Machine-learning estimates, not calculations

ML-predicted HSE06 gives S on O's site next to a vacancy of In in bixbyite In2O3 (space group Ia-3) an energy released by the reaction S_O(+2) + v_In(+1) → S_O–v_In(+3) of 5.54 eV. ML-estimated HSE06 predicts that B on Sn's site next to Na on Sn's site in tetragonal SnO has a binding energy of the 0 complex of 0.67 eV. ML-HSE06 predicts that a nearest-neighbor pair of interstitial H and substitutional Fe on the Al sublattice in wurtzite AlN has a binding energy (positive if they attract) (Fe_Al(0) + H_i(-1) → Fe_Al–H_i(-1)) of 0.58 eV. surrogate HSE06 gives substitutional N on the P site directly beside substitutional Ca on the In site in zinc-blende InP (space group F-43m) a complex binding energy, Ca_In(-1) + N_P(0) → Ca_In–N_P(-1) of 0.54 eV. ML-predicted HSE06 predicts that Hf on La's site next to Li on Al's site in rhombohedral LaAlO3 has a binding energy (positive if they attract) (Hf_La(+1) + Li_Al(+1) → Hf_La–Li_Al(+2)) of 0.36 eV. estimated HSE06 gives the S_O-F_i complex in HfZrO4 (space group Pc) (an ordered alloy) a binding energy of the neutral pair of 1.26 eV. ML-HSE06 predicts that C on the N sublattice adjacent to Sn occupying one B site in hexagonal BN has a binding energy associated with C_N(-1) + Sn_B(-1) → C_N–Sn_B(-2) of -0.37 eV. estimated HSE06 predicts that substitutional O on the C sublattice paired with a Se_Si substitution in 4H-SiC has a binding energy of the pair in charge state +1 of 2.37 eV. estimated HSE06 predicts that a complex of interstitial F and the C monovacancy at nearest-neighbour separation in C (space group Fd-3m) has a binding energy at E_F = the conduction band's bottom of 2.73 eV. ML-predicted HSE06 gives Te occupying one O site and C occupying one O site side by side in monoclinic ZrO2 (space group P21/c) an energy gain upon C_O(+4) + Te_O(0) → C_O–Te_O(+4) of 1.52 eV. ML-estimated HSE06 predicts that Mg on In's site next to W on In's site in crystalline InGaZnO4, with Ga and Zn ordered in rows has a charge-conserving binding energy for Mg_In(-1) + W_In(+3) → Mg_In–W_In(+2) of 1.13 eV. ML-predicted HSE06 predicts that interstitial fluorine beside yttrium at a gallium site in wurtzite GaN has a binding energy (positive if they attract) (Y_Ga(0) + F_i(-1) → Y_Ga–F_i(-1)) of 0.76 eV. estimated HSE06 predicts that C on La's site next to Se on O's site in hexagonal La2O3 (space group P-3m1) has a stabilization energy of the pair in C_La(-5) + Se_O(0) → C_La–Se_O(-5) of 1.63 eV. ML-predicted HSE06 gives the Zr_Ga-H_i complex in zinc-blende GaAs (space group F-43m) a binding energy, neutral complex from neutral partners of 1.74 eV. estimated HSE06 gives a nearest-neighbor pair of an extra, interstitial Na atom and Li substituting for Zn in zincite (ZnO) a binding energy associated with Li_Zn(-1) + Na_i(+1) → Li_Zn–Na_i(0) of 0.83 eV. ML-estimated HSE06 gives S on O's site next to interstitial Cl in α-Al2O3 (space group R-3c) a binding energy for all-neutral constituents of 0.55 eV. ML-HSE06 predicts that W occupying one Si site with Be on the Hf sublattice as its nearest neighbour in hafnon (HfSiO4) has a binding energy (attraction positive) for Be_Hf(0) + W_Si(+2) → Be_Hf–W_Si(+2) of 0.79 eV. estimated HSE06 predicts that beryllium in place of one strontium atom next to fluorine substituting for oxygen in tetragonal SrTiO3 has a neutral-state association energy of 0.09 eV. ML-HSE06 predicts that the Cl_O-I_O complex in beta-Ga2O3 (space group C2/m) has a stabilization energy of the pair in Cl_O(+1) + I_O(+2) → Cl_O–I_O(+3) of -0.41 eV. ML-estimated DFT-HSE06 gives oxygen-site phosphorus next to a vanadium interstitial defect in anatase TiO2 a binding energy (positive if they attract) (P_O(-1) + vanadium_i(+1) → P_O–vanadium_i(0)) of 0.61 eV. estimated HSE06 predicts that a complex of C on the F site and Mn in place of one Ca atom in fluorite CaF2 has a pair binding energy (C_F(+3) + Mn_Ca(0) → C_F–Mn_Ca(+3)) of 2.22 eV. ML-HSE06 predicts that the Pt-on-Si substitution and a single O atom replacing Si on neighbouring sites in silicon has a binding energy (positive if they attract) (between neutral defects) of 1.95 eV. ML-predicted HSE06 gives the P_Si-Fe_i pair in α-quartz SiO2 (space group P3221) a binding energy of the complex formed via P_Si(-1) + Fe_i(0) → P_Si–Fe_i(-1) of 1.14 eV. surrogate HSE06 predicts that the Fe_Hf substitutional defect in the first coordination shell of the Mn interstitial in monoclinic HfO2 has a neutral binding energy of 3.8 eV.